Machine-learning estimates, not calculations

gallium arsenide (GaAs), silicon atom occupying a gallium lattice site neighboring a rhenium atom occupying a gallium lattice site; ML-HSE; binding energy Eb ((Re(Ga)–Si(Ga)) (q = 0) from Re(Ga) (q = -1) + Si(Ga) (q = +1), positive if bound) 0.32 eV
low quartz (SiO2), vanadium interstitial neighboring a nitrogen atom occupying an oxygen lattice site; ML-estimated HSE; binding energy Eb ((N(O)–vanadium(i)) (q = +1) from N(O) (q = 0) + vanadium(i) (q = +1), positive if bound) 3.03 eV
gallium nitride (GaN), titanium atom occupying a gallium lattice site neighboring a tin atom occupying a gallium lattice site; ML-HSE; binding energy Eb ((Sn(Ga)–Ti(Ga)) (q = +2) from Sn(Ga) (q = +1) + Ti(Ga) (q = +1), positive if bound) -0.42 eV
zinc-blende InP (F-43m), Nb on In's site next to S on P's site; estimated HSE; binding energy Eb ((Nb(In)–S(P)) (q = +2) from Nb(In) (q = +1) + S(P) (q = +1), positive if bound) -0.28 eV
monoclinic HfO2 (P21/c), Mn on Hf's site next to interstitial Li; surrogate HSE (remark: shallow levels aren't counted); (0/-) thermodynamic transition level above the valence band edge 2.49 eV
beta-Si3N4 (P63/m), Al on Si's site next to Sb on Si's site; ML-estimated HSE (remark: shallow levels aren't counted); (+/0) thermodynamic transition level above the valence band edge 0.09 eV
Si, sodium interstitial neighboring substitutional sulfur; ML-HSE (remark: shallow levels aren't counted); (2+/+) thermodynamic transition level above the valence band edge 0.09 eV
HfZrO4 (Pc), In on Zr's site next to interstitial Li, an ordered alloy; ML-estimated HSE; binding energy Eb ((In(Zr)–Li(i)) (q = 0) from In(Zr) (q = -1) + Li(i) (q = +1), positive if bound) 0.38 eV
4H-SiC, lithium interstitial neighboring a carbon vacancy defect; estimated HSE; binding energy Eb ((Vac(C)–Li(i)) (q = +2) from Vac(C) (q = +1) + Li(i) (q = +1), positive if bound) 0.8 eV
wurtzite BeO (P63mc), Ge on Be's site next to Nb on Be's site; ML-HSE (remark: shallow levels aren't counted); (5+/4+) thermodynamic transition level above the valence band edge 1.38 eV
B1 N1 (F-43m), cobalt interstitial neighboring a carbon atom occupying a boron lattice site; surrogate HSE; binding energy Eb ((C(B)–Co(i)) (q = +2) from C(B) (q = +1) + Co(i) (q = +1), positive if bound) -0.65 eV
theta-Al2O3, chromium interstitial neighboring a niobium atom occupying an aluminum lattice site; ML-HSE; binding energy Eb ((Nb(Al)–Cr(i)) (q = +2) from Nb(Al) (q = +1) + Cr(i) (q = +1), positive if bound) -0.02 eV
tetragonal GeO2, tellurium atom occupying an oxygen lattice site neighboring a fluorine atom occupying an oxygen lattice site; estimated HSE (remark: shallow levels aren't counted); (2+/+) thermodynamic transition level above the valence band edge 0.93 eV
Si2N2O (Cmc21), Cd on Si's site next to Mg on Si's site; ML-HSE; binding energy Eb (neutral defects, positive if bound) 1.46 eV
Hf1 O4 Si1 (I41/amd), iron interstitial neighboring a phosphorus atom occupying a silicon lattice site; estimated HSE (remark: shallow levels aren't counted); (2+/+) thermodynamic transition level above the valence band edge 3.53 eV
indium gallium zinc oxide (InGaZnO4) (P2/m), lutetium atom occupying an indium lattice site neighboring a beryllium atom occupying a zinc lattice site, compositionally ordered alloy; ML-predicted HSE; binding energy Eb ((Be(Zn)–Lu(In)) (q = +1) from Be(Zn) (q = +1) + Lu(In) (q = 0), positive if bound) 0.1 eV
aluminum nitride (AlN), zinc atom occupying an aluminum lattice site neighboring an arsenic atom occupying a nitrogen lattice site; ML-HSE (remark: shallow levels aren't counted); (3+/2+) thermodynamic transition level above the valence band edge 0.55 eV
zinc blende BAs (F-43m), palladium interstitial migration, singly positive; estimated HSE; migration barrier 1.11 eV
La2O3 (P-3m1), Re migration by the interstitial mechanism, hexagonal, charge +2; surrogate HSE; migration barrier 1.71 eV
molybdenite (MoS2) (P63/mmc), niobium atom occupying a molybdenum lattice site neighboring a barium atom occupying a molybdenum lattice site; ML-estimated HSE; binding energy Eb (Fermi energy at mid-gap, positive if bound) -0.06 eV
garnet Y3Al5O12 (Ia-3d), boron interstitial migration, singly negative; ML-estimated r²SCAN; migration barrier 1.37 eV
rock salt TaC (Fm-3m), vacancy-mediated molybdenum diffusion on the carbon sublattice; estimated r²SCAN; migration barrier 4.05 eV
α-SnO, silicon atom occupying an oxygen lattice site neighboring a boron atom occupying a tin lattice site; ML-estimated HSE; binding energy Eb ((B(Sn)–Si(O)) (q = +5) from B(Sn) (q = +1) + Si(O) (q = +4), positive if bound) 2.12 eV
zinc telluride (ZnTe), tellurium vacancy defect neighboring an indium atom occupying a zinc lattice site; ML-HSE; binding energy Eb (Fermi energy at the valence band edge, positive if bound) -0.64 eV